HfTeO5 [Cc] by ML-r2SCAN meta-GGA → hole mass 2.95 m_e
rhombohedral Mg2HgSeS2 [R32, No. 155] by an ML model of a calculation of effective masses (r2SCAN on HSE06+D3's structure, without spin-orbit coupling) → mean hole mass 1.30 mₑ
orthorhombic Mn4SnS8 [F222, No. 22] by ML-r2SCAN meta-GGA → hole mass 1.80 m_e
rhombohedral InSnSiAs [R3m, No. 160] by ML-r2SCAN+rVV10 → hole mass 0.273 m_e
monoclinic Tl4TeS [P2_1, No. 4] by ML-r2SCAN+rVV10 → hole mass 0.56 m_e
FrLiN2H4S2Te6 [P21] by ML-r2SCAN meta-GGA → hole mass 1.03 m_e
Ca3MgBr6Cl2 [C2/m] by ML-r2SCAN+rVV10 → hole mass 2.11 m_e
tetragonal BaSr2Al6H24 [P4/mcc, No. 124] by ML-r2SCAN meta-GGA → hole mass 1.15 m_e